These calculated values have been blurred a little, so none is exact

Calculations on V_{C}–S_{C} in 4H-SiC with approximate HSE06 yield a binding energy (positive if they attract) (Fermi level at mid-gap) of 0.56 eV.

With approximate HSE06, we obtain for V_{O}–F_{O} in ZrSiO4 (space group I41/amd) a transition level above valence band (+1/-1) of 5.54 eV.

With approximate HSE06, we obtain for Zn_{Ga}–C_{As} in CuAu-type InGaAs2 (ordered alloy structure) (remark: at or just beyond a band edge in HSE06) a transition level above valence band (-1/-2) of 0.19 eV.

With approximate HSE06, we obtain for In on Ge's site next to S on Ge's site in diamond-cubic Ge (space group Fd-3m) (remark: a level of In_Ge–S_Ge(-1) may be missing) a transition level above valence band (0/-1) of 0.89 eV.

With approximate HSE06, we obtain for Cu_{i}–Si_{Hf} in baddeleyite-type HfO2 a transition level below conduction band (0/-1) of 1.31 eV.

Calculations on Hf_{Si}–C_{Si} in β-Si3N4 with approximate HSE06 yield a binding energy (positive if they attract) (C_Si(-2) + Hf_Si(-1) → C_Si–Hf_Si(-3)) of 1.91 eV.

With approximate HSE06, we obtain for O_{N}–F_{N} in wurtzite GaN a binding energy (positive if they attract) (between neutral defects) of 0.43 eV.

With approximate HSE06, we obtain for V_{Al}–Sc_{Al} in wurtzite AlN (remark: Sc_Al–v_Al can rearrange into a lower defect; v_Al can rearrange into a lower defect) a binding energy (positive if they attract) (between neutral defects) of -0.36 eV.